{"compound": "cubic BaF2(111)/hexagonal InN(10-10)", "method": "ML-r2SCAN+rVV10", "remark": "this method failed a lab check", "work of separation [J/m²]": 0.8}
{"compound": "cubic ZrO2(110)/tetragonal SnO2(100)", "method": "ML-r2SCAN+rVV10", "remark": "this method failed a lab check", "work of separation [J/m²]": 1.5}
{"compound": "α-Ta(111)/cubic Ca3SnO(100)", "method": "ML-r2SCAN+rVV10", "remark": "this method failed a lab check", "work of separation [J/m²]": 2.0}
{"compound": "rhombohedral SrCN2(01-12)/cubic La(100), fit 2", "method": "ML-r2SCAN+rVV10", "remark": "this method failed a lab check", "work of separation [J/m²]": 1.0}
{"compound": "orthorhombic YGe3(001)/orthorhombic perovskite YScO3(100)", "method": "ML-r2SCAN+rVV10", "remark": "this method failed a lab check", "work of separation [J/m²]": 1.3}
{"compound": "cubic ErAuSn(100)/tetragonal BaTiO3(110), fit 2", "method": "ML-r2SCAN+rVV10", "remark": "this method failed a lab check", "work of separation [J/m²]": 1.4}
{"compound": "cubic KCl(100)/cubic TiIr3(100), fit 2", "method": "ML-r2SCAN+rVV10", "remark": "this method failed a lab check", "work of separation [J/m²]": 0.8}
{"compound": "Pm-3m SrTl(110) on P63/m Nb3S4(10-10)", "method": "ML-r2SCAN+rVV10", "remark": "this method failed a lab check", "work of separation [J/m²]": 1.5}
{"compound": "orthorhombic BaAg2(011)/cubic Sc4C3(100)", "method": "ML-r2SCAN+rVV10", "remark": "this method failed a lab check", "work of separation [J/m²]": 1.3}
{"compound": "P4/mmm Ba2Nb5O9(001) on R-3 CrGeTe3(0001)", "method": "ML-r2SCAN+rVV10", "remark": "this method failed a lab check", "work of separation [J/m²]": 1.0}
{"compound": "monoclinic Ni3Sn4(20-1)/monoclinic YTaO4(001)", "method": "ML-r2SCAN+rVV10", "remark": "this method failed a lab check", "work of separation [J/m²]": 0.7}
{"compound": "hexagonal TaSi2(10-11)/tetragonal AlInAs2(100) [zincblende (110)]", "method": "ML-r2SCAN+rVV10", "remark": "this method failed a lab check", "work of separation [J/m²]": 1.5}
{"compound": "monoclinic TaSb2(001)/TiO2(110) (P4_2/mnm)", "method": "ML-r2SCAN+rVV10", "remark": "this method failed a lab check", "work of separation [J/m²]": 1.8}
{"compound": "P63/mmc V2AlC(0001) on P-6m2 WN(0001), fit 2", "method": "ML-r2SCAN+rVV10", "remark": "this method failed a lab check", "work of separation [J/m²]": 6.9}
{"compound": "α-GaF3(10-14)/trigonal SiO2(10-10)", "method": "ML-r2SCAN+rVV10", "remark": "this method failed a lab check", "work of separation [J/m²]": 3.0}
{"compound": "tetragonal TiAl3(001)/cubic AlP(110)", "method": "ML-r2SCAN+rVV10", "remark": "this method failed a lab check", "work of separation [J/m²]": 2.0}